1. In2TeIrO8 (space group Pc): ML-DFT-r2SCAN static permittivity 15